Machine-learning estimates, not calculations

Crystal & Symmetry & Case & Method & Result \\
\hline
monoclinic HfO2 & - & Lu_Hf-Co_i complex & ML-estimated HSE06 & pair binding energy for a Fermi level at the conduction band's bottom 0.02 eV \\
β-Ga2O3 & C2/m & Mg replacing a Ga atom paired with an extra, interstitial F atom & ML-HSE06 & binding energy of the pair in charge state -1 0.47 eV \\